{"formula": "C12H21ClI2O", "sg": "P-1, No. 2", "xc": "ML-r2SCAN+rVV10", "estimated band gap [eV]": 3.1}
{"formula": "molybdenum disilicide-type WSi2 (001)/W (110) interface", "xc": "ML-r2SCAN+rVV10", "remark": "this method failed a lab check", "interface separation energy [J/m^2]": 4.9}
{"formula": "Bi2O2Se (101)/WO3 (001) stack, fit 2", "xc": "ML-r2SCAN+rVV10 with HSE06 band edges", "band offset VBM(film) − VBM(substrate) [eV]": 1.9}
{"formula": "Ge (001) contacted by PdH", "xc": "ML-DFT-r2SCAN", "specific interfacial energy [J/m^2]": -0.2}